Properties predicted by machine learning for real and hypothetical materials (not calculations):

Calculations on a film of LaSi on diamond(111) with ML-r²SCAN yield an interfacial energy σ of 3.02 J/m².
With ML-r²SCAN, we obtain for amorphous Al-C-H (30 at.% C and 10 at.% H, balance Al, ρ = 2.501 g/cm³) (remark: a learned potential made the glass) a total dielectric constant (electronic + ionic) of 14.1.
Calculations on NbO_x-inserted amorphous SiO₂/HfO₂ at a cation dose of 3.6×10¹⁴ cm⁻² with ML-r²SCAN (remark: a learned potential made the glass; this method failed a lab check; the HfO2 is largely crystalline) yield a ΔV_th of -0.238 V.
With ML-r²SCAN, we obtain for a film of PtTe₂ on SiGe(001) an interfacial energy σ of 0.51 J/m².
With ML-r2SCAN+D3, we obtain for amorphous Se₀.₆₁Ga₀.₁₆Si₀.₁₄Sb₀.₀₉ (remark: a learned potential made the glass) a formation energy of -0.43 eV per atom.
With ML-r2SCAN+rVV10, we obtain for H₁₀C₁₄O₂F (space group R-3) a hole effective mass of 6.9 m_0.
With ML-r2SCAN+rVV10, we obtain for NbSe₃(10-2) deposited on SrO(100) (remark: this method failed a lab check) an interfacial work of separation of 0.40 J/m².
With ML-r²SCAN, we obtain for CsLiTeO₄ (space group I-4) a G of 10.0 GPa.
With ML-r2SCAN+rVV10, we obtain for amorphous SiTiOx (Si:Ti = 96:4) (remark: a learned potential made the glass) a density ρ of 2.24 g/cm3.
With ML-HSE, we obtain for Al2InGa9As12 (space group C2) an estimated band gap of 1.43 eV.
Calculations on a Ru-for-Ga substitution (Ru_Ga) in Ga₃O₃(VO₄) (space group R3m) with ML-HSE (remark: further charges may be stable) yield an ε(+1/0) − E_v of 2.55 eV.
Calculations on F on S's site in LiBS3 (space group Pnma) (in the growth that favours it most) with ML-r2SCAN+rVV10 with HSE06 band edges (remark: further charges may be stable) yield a formation energy with the Fermi level at midgap of 1.38 eV.
With an ML model of the study of adsorption in HSE06 (starting from r2SCAN's structures), we obtain for Ca₃PbO(1 1 0) surface (space group Pm-3m) a NH₂ adsorption energy (HSE06) of -0.79 eV.
Calculations on Sc₂Ir (space group Pnma) with ML-r²SCAN yield an enthalpy of formation of -0.84 eV per atom.
With ML-r2SCAN+rVV10, we obtain for bilayer CaHI (remark: this method failed a lab check) a work of adhesion of 0.229 J/m².
With ML-r²SCAN, we obtain for Dy₂Fe₂Cd (space group P4/mbm) an enthalpy of formation of -0.03 eV per atom.
With ML-r2SCAN+rVV10, we obtain for the (310) surface of Ga2TeS2 (space group Cc) a VBM depth below vacuum of 5.83 eV.
Calculations on the 4H-SiC/amorphous Ge₀.₈Sc₀.₂O₁.₉ interface with ML-r2SCAN with hybrid band edges (remark: a learned potential made the glass; this method failed a lab check) yield a conduction-band edge of the insulator above that of the semiconductor of 0.14 eV.
Calculations on amorphous Ba₀.₅₄Si₀.₃₄Zr₀.₁₂O₁.₄₆ with ML-r²SCAN (remark: a learned potential made the glass) yield a total dielectric constant (electronic + ionic) of 12.9.
Calculations on the In₀.₃₇₅Ga₀.₆₂₅As₀.₃₁₂₅P₀.₆₈₇₅/SiGe (Ge content 50%) heterojunction, strained to Si₀.₂₁₈₇₅Ge₀.₇₈₁₂₅ (001) with ML-HSE06+SOC (remark: this method failed a lab check) yield a valence-band edge of the first layer above that of the second layer of -0.37 eV.
Calculations on Tb₃Si₂O₆Cl₅(1 1 -1) surface (space group C2/m) (from the bulk band edges) with ML-HSE (remark: 4f levels left out) yield a VBM depth below vacuum of 8.78 eV.
With ML-r²SCAN, we obtain for RaCaAl₂Zn₂₀Au₂ (space group Fmmm) an estimated band gap of 0.00 eV.
Calculations on a film of IrGe on 6H-SiC(0001) with ML-r2SCAN with HSE06 band edges (remark: this method failed a lab check) yield an n-SBH of 1.51 eV.
With ML-r2SCAN+rVV10, we obtain for CaWO₄(001) deposited on tetragonal ZrO₂(100), lattice match 2 (remark: this method failed a lab check) an interfacial work of separation of 1.15 J/m².
Calculations on ordered Sn₀.₅Ge₀.₅O(0 0 1) surface (space group Pm) with ML-r²SCAN yield a surface energy γ of 0.20 J/m².
With ML-r²SCAN, we obtain for the (110) surface of Ca4SbAsSe4 (space group P4/nmm) a surface energy γ of 0.37 J/m².
With ML-GGA-PBEsol, we obtain for the (10-10) surface of Mn12N5 (space group P-31m) a work function φ of 4.07 eV.
Calculations on BaSrSi₃Bi₂PbO₁₂ (space group P-1) with ML-HSE yield an estimated band gap of 4.57 eV.
Calculations on CaAlSbTe(01-12) surface (space group P3) with ML-r2SCAN+rVV10 yield a surface energy γ of 0.57 J/m².
Calculations on La2Cu3Zn6 (space group P-62m) with ML-r²SCAN yield an ω_p of 3.93 eV.
Calculations on amorphous Te₀.₄₆S₀.₃Sb₀.₂₄ with ML-r2SCAN with HSE06's shift (remark: a learned potential made the glass; this method failed a lab check) yield an estimated Tauc-plot optical bandgap of 0.72 eV.
With ML-r²SCAN, we obtain for ZrCuAu (space group P4/nmm) an estimated band gap of 0.00 eV.